This document contains no calculations or measurements, only machine-learned estimates of what each named method would give. Some random noise has been added.

The ML-predicted hybrid DFT (HSE06) prediction for the E_b (neutral pair from neutral constituents, > 0 is attractive) of the Zn_i–Au_i pair in Si is about 1.4 eV.
For the binding energy of the complex (neutral pair from neutral constituents, > 0 is attractive) of the Li_i-Al_i associate in Si-I, ML-predicted hybrid DFT (HSE06) yields 0.7 eV.
The binding energy E_b (neutral pair from neutral constituents, energy released on pairing) obtained with ML-predicted hybrid DFT (HSE06) for the complex formed by Ge-site Bi and Ge-site Zr in zinc-blende Si₀.₅Ge₀.₅ (an ordered alloy) is 1.0 eV.
Using ML-predicted hybrid DFT (HSE06), we find that the binding energy (neutral defects, > 0 is attractive) for Sn on Si's site next to interstitial Sc in diamond cubic Si (Fd-3m) is 0.4 eV.
Based on ML-predicted hybrid DFT (HSE06), the cumulative binding energy for the Bi2Al2V cluster in germanium (remark: all defects neutral) is estimated at 4.2 eV.
The entry for an extra O atom between lattice sites added to the vacancy-dopant cluster Sb2V in diamond-cubic Ge (Fd-3m) records the ML-predicted hybrid DFT (HSE06) trap binding energy (last interstitial only, all species neutral, positive if trapped) as 1.7 eV.
With the ML-predicted hybrid DFT (HSE06) functional, the binding energy of the complex (neutral pair from neutral constituents, isolated defects minus complex) for a vacancy neighboring a Ta interstitial in diamond cubic Si (Fd$\bar{3}$m) works out to about 3.0 eV.
Our ML-predicted hybrid DFT (HSE06) estimate of the total binding energy (energy released on assembling the neutral cluster from isolated neutral defects) for a monovacancy with one Al and two P substituted in its first shell in silicon-I is about 4.7 eV.
The sequential binding energy (energy with which the preformed neutral cluster holds one further neutral interstitial) obtained with ML-predicted hybrid DFT (HSE06) for germanium containing the C_i defect attached to a single C4V defect is 3.5 eV.
Evaluating the binding energy Eb (neutral pair from neutral constituents, isolated defects minus complex) for substitutional chromium adjacent to substitutional silver (Cr_Si–Ag_Si) in diamond cubic Si (#227) with ML-predicted hybrid DFT (HSE06) gives 0.52 eV.
If you need the binding energy (neutral pair from neutral constituents, isolated defects minus complex) for Sn on Ge's site next to Ta on Ge's site in zinc-blende SiGe (F-43m, an ordered alloy), ML-predicted hybrid DFT (HSE06) gives 0.2 eV.
Density functional theory with ML-predicted hybrid DFT (HSE06) puts the complex binding energy for neutral pair from neutral constituents (isolated defects minus complex) for a Ta(i)-Pd(i) pair in silicon-I at 1.1 eV.
In the case of O on Si's site next to interstitial Al in zinc-blende SiGe (F-43m, an ordered alloy), the binding energy (positive if they attract) (between neutral defects) from ML-predicted hybrid DFT (HSE06) is 3.9 eV.
The entry for diamond cubic elemental silicon containing a single Co interstitial attached to a dopant-vacancy complex of composition Ga3V records the ML-predicted hybrid DFT (HSE06) capture energy (drop in energy on adding one neutral interstitial to the neutral cluster) as about 1.9 eV.
The ML-predicted hybrid DFT (HSE06) prediction for the binding energy E_b (positive if bound) for neutral pair from neutral constituents of a Ta_{Si}-Cuᵢ pair in Si-I is 2.5 eV.
According to ML-predicted hybrid DFT (HSE06), the binding energy (neutral pair from neutral constituents, positive if bound) for a niobium–scandium defect pair (Nb_{Ge}–Sc_{Ge}) in zinc-blende Si0.5Ge0.5 (an ordered alloy) equals 1.4 eV.
